## BiOI monolayer contacted by TiSe<sub>2</sub>
ML-r2SCAN+rVV10 results
unrelaxed work of separation: 0.24 J/m²

## GaSe monolayer contacted by NiAl(110)
ML-r2SCAN+rVV10 results
unrelaxed work of separation: 0.32 J/m²